Approximate values from a learned model:

At the ML-r²SCAN+D3 level, melt-quenched amorphous As10Sb27Se44Si19 (remark: a learned potential made the glass) shows a formation energy of -0.2 eV atom⁻¹.
At the ML-r²SCAN+D3 level, melt-quenched amorphous Ga3S92Si5 (remark: a learned potential made the glass) shows a formation energy of -0.1 eV atom⁻¹.
At the ML-r²SCAN+D3 level, melt-quenched amorphous As25Ge56Se7Si12 (remark: a learned potential made the glass) shows a formation energy of -0.1 eV atom⁻¹.
According to ML-r²SCAN+D3, amorphous Si8Ge9Te83 (remark: a learned potential made the glass) has a formation energy of 0.1 eV atom⁻¹.
According to ML-r2SCAN, melt-quenched amorphous Si0.51Al0.34Y0.15O1.755 (remark: a learned potential made the glass) has a formation energy of -3.1 eV atom⁻¹.
At the ML-r²SCAN+D3 level, amorphous Ga11Se7Te82 (remark: a learned potential made the glass) shows a formation energy of 0.0 eV atom⁻¹.
At the ML-r²SCAN+D3 level, melt-quenched amorphous Ge17S77Si6 (remark: a learned potential made the glass) shows a formation energy of -0.2 eV atom⁻¹.
According to ML-r2SCAN, melt-quenched amorphous SiAlOxNy (Si:Al = 94:6, O:N = 72:28) (remark: a learned potential made the glass) has a formation energy of -2.3 eV atom⁻¹.